Surrogate-model predictions

I4/mmm TaNi2 (001)/Pm-3m tetrairon nitride (100) stack / surrogate r2SCAN+rVV10 / work of separation (WoS): 4.67 J m⁻²
beryllium (0001)–δ-MoN-type molybdenum mononitride (0001) interface / surrogate r2SCAN+rVV10 (remark: this method has passed no lab check, and failed one on pairs that react) / interfacial cleavage energy: 3.68 J m⁻²
Pnma NiGe(011) on I4/mmm TiGa3(112) / surrogate r2SCAN+rVV10 / work of separation (WoS): 2.22 J m⁻²
Pnma nickel germanide (101)/Fd-3m carbon (110) stack / surrogate r2SCAN+rVV10 (remark: this method failed a lab check: work of separation) / work of separation (WoS): 3.81 J m⁻²
Pt(001) on TaN-ended Ta2N(10−11) (ε-Fe2N structure) / surrogate r2SCAN+rVV10 (remark: this method has passed no lab check, and failed one on pairs that react) / interfacial cleavage energy: 4.24 J m⁻²
Fm-3m lead (111)/Im-3m sodium (111) stack / surrogate r2SCAN+rVV10 / work of separation (WoS): 0.78 J m⁻²
Fm-3m Au(111) on Fm-3m GeTe(100) / surrogate r2SCAN+rVV10 (remark: this method failed a lab check: work of separation) / work of separation (WoS): 1.19 J m⁻²
F-43m zinc telluride (110)/P6_3/mmc lanthanum fluoride selenide (10-10) stack / surrogate r2SCAN+rVV10 / work of separation (WoS): 0.3 J m⁻²
Pt(001) on GeO2(101) (rutile structure) / surrogate r2SCAN+rVV10 (remark: this method failed a lab check: a work of adhesion's change between two substrates) / interfacial cleavage energy: 1.68 J m⁻²
Fd-3m HfMo2 (110)/Fm-3m iridium (110) stack / surrogate r2SCAN+rVV10 / work of separation (WoS): 6.81 J m⁻²
Fm-3m aluminum (100)/Pnma Sr3SiO (010) stack / surrogate r2SCAN+rVV10 (remark: this method failed a lab check: work of separation) / work of separation (WoS): 1.24 J m⁻²
Fm-3m Li2S(111) on Ibam Ba2ZnBi2(110) / surrogate r2SCAN+rVV10 / work of separation (WoS): 0.45 J m⁻²